Output of a DFT surrogate for materials that may not exist (not first-principles results).

monoclinic La4Si3Ir5 in Cm | ML-r²SCAN | G-modulus: 42.6 GPa
rhombohedral Sr3Ti2Cr4Si3Ni3Ir6 in R3m | ML-r²SCAN | G-modulus: 61 GPa
orthorhombic Y5Sr in Amm2 | ML-r²SCAN | G-modulus: 21.4 GPa
tetragonal In2Zn5S8 in I-4m2 | ML-r²SCAN | G-modulus: 28.4 GPa
Sr3Zn5 in Cmcm | ML-r²SCAN | G-modulus: 14.3 GPa
rhombohedral Er2Sr3Te12S36 in R-3m | ML-r²SCAN | G-modulus: 11.2 GPa
monoclinic Hf3Rb6CsF22 in P21 | ML-r²SCAN | G-modulus: 10.1 GPa
orthorhombic GaBe2Si2N5 in C2221 | ML-r²SCAN | G-modulus: 166 GPa